compound & functional & remark & tensile modulus [GPa] \\
\hline
amorphous hydrogen (ρ = 2.957 g/cm³) & ML-r²SCAN+rVV10 & a learned potential made the glass & 251 \\
a-Mg-Si-O (cation ratio Mg:Si = 76:24) & ML-r²SCAN+rVV10 & a learned potential made the glass & 116 \\
amorphous Te44Y43Bi13 oxynitride with 40% N & ML-r²SCAN+rVV10 & a learned potential made the glass & 65 \\
amorphous Al39Ni39Zn22 oxide & ML-r²SCAN+rVV10 & a learned potential made the glass & 114 \\
Co-Sn-Fe amorphous alloy (42 at.% Sn and 11 at.% Fe, balance Co) & ML-DFT-r2SCAN & a learned potential made the glass; the modulus is about 15% above a fully relaxed glass's & 85 \\
amorphous tungsten silicon oxide (W$_{0.72}$Si$_{0.28}$O$_{2.72}$) & ML-r²SCAN+rVV10 & a learned potential made the glass & 40.3 \\
a-Y$_{40}$Si$_{2.1}$O$_{45.1}$N$_{12.7}$ & ML-r²SCAN+rVV10 & a learned potential made the glass & 107 \\
a-Te-Ga-Ge-Se (33 at.% Ga, 25 at.% Ge and 5 at.% Se, balance Te) & ML-r²SCAN+rVV10 & a learned potential made the glass & 42.5 \\
amorphous tantalum silicon zirconium aluminum oxide (Ta$_{0.56}$Si$_{0.19}$Zr$_{0.13}$Al$_{0.12}$O$_{2.22}$) & ML-r²SCAN+rVV10 & a learned potential made the glass & 89 \\
Zr-Co-Ti amorphous alloy (27 at.% Co and 14 at.% Ti, balance Zr) & ML-DFT-r2SCAN & a learned potential made the glass; the modulus is about 15% above a fully relaxed glass's & 75 \\
a-Ba-Se-In (23 at.% Se and 21 at.% In, balance Ba) & ML-r²SCAN+rVV10 & a learned potential made the glass & 24.6 \\
a-Sn-In-W-O (cation ratio Sn:In:W = 77:12:11) & ML-r²SCAN+rVV10 & a learned potential made the glass & 115 \\
a-Te-Ga-Ge-Se (26 at.% Ga, 23 at.% Ge and 16 at.% Se, balance Te) & ML-r²SCAN+rVV10 & a learned potential made the glass & 33.8 \\
a-Si$_{30.6}$B$_{6.7}$O$_{45.1}$N$_{17.5}$ & ML-r²SCAN+rVV10 & a learned potential made the glass & 96 \\
a-Al-N-H-C (35 at.% N, 12 at.% H and 11 at.% C, balance Al, ρ = 2.658 g/cm³) & ML-r²SCAN+rVV10 & a learned potential made the glass & 268 \\
amorphous W74Ir22B4 & ML-DFT-r2SCAN & a learned potential made the glass; the modulus is about 15% above a fully relaxed glass's & 230 \\